Predictions of a model fitted to DFT for known or invented materials (not calculations).

| compound | symmetry | functional | resistivity ρ at 300 K [uOhm cm] |
|---|---|---|---|
| Ta8Ni8Se35S5 | Cmcm | ML-r2SCAN meta-GGA | 111 |